Machine-learning estimates, not calculations

P6/mmm LaZn5(10-10) on top of Fm-3m HoS(100)
functional: ML-r2SCAN+rVV10
work of separation: 1.48 J m⁻²

Sb(0001) on Sn-ended Zr2SnC(0001) (211 MAX structure)
functional: ML-r2SCAN+rVV10
remark: this method has passed no lab check, and failed one on pairs that react
work of separation: 0.81 J m⁻²

Pm-3m TaIr3(111) on top of P6/mmm ThNi2(10-10)
functional: ML-r2SCAN+rVV10
work of separation: 4.35 J m⁻²

Imm2 Cu2SnTe3(101) on top of Pm-3n Nb3Ge(111)
functional: ML-r2SCAN+rVV10
work of separation: 2.85 J m⁻²

Pm-3m CuAu3(110) on top of Fm-3m HoTe(100)
functional: ML-r2SCAN+rVV10
work of separation: 1.96 J m⁻²

P6/mmm SrAg5(0001) on Fm-3m KI(110)
functional: ML-r2SCAN+rVV10
remark: this method failed a lab check: work of separation
work of separation: 0.41 J m⁻²

Fm-3m Au(110) on top of Pm-3m Ni3Si(100)
functional: ML-r2SCAN+rVV10
work of separation: 3.15 J m⁻²

C2/m CuAl(001) on top of Pm-3m HfRu(100)
functional: ML-r2SCAN+rVV10
work of separation: 4.42 J m⁻²

TiN(001) coating on ZnWO4(010) (wolframite structure)
functional: ML-r2SCAN+rVV10
remark: this method failed a lab check: a work of adhesion's change between two substrates
work of separation: 0.93 J m⁻²

Pm-3m MgAg(110) on top of P2_1/m ZrTe3(001)
functional: ML-r2SCAN+rVV10
work of separation: 0.96 J m⁻²

Fm-3m ZrN(100) on top of P6_3mc MgTe(10-10)
functional: ML-r2SCAN+rVV10
remark: this method failed a lab check: work of separation
work of separation: 0.72 J m⁻²

Pmmn Cu3Sn(100) on P6/mmm NdGa2(0001)
functional: ML-r2SCAN+rVV10
work of separation: 2.41 J m⁻²

P-3m1 Sc2C(0001) on top of R-3m RbErO2(0001)
functional: ML-r2SCAN+rVV10
remark: this method failed a lab check: work of separation
work of separation: 0.38 J m⁻²

P6_3/mmc YSF(0001) on top of Fm-3m HgF2(111)
functional: ML-r2SCAN+rVV10
work of separation: 1.1 J m⁻²

P6_3/mmc Mg(0001) on top of P6_3/mmc Ti(10-10)
functional: ML-r2SCAN+rVV10
work of separation: 2.36 J m⁻²

Pm-3m TiRu(110) on top of Pm-3m TaIr3(100)
functional: ML-r2SCAN+rVV10
work of separation: 5.44 J m⁻²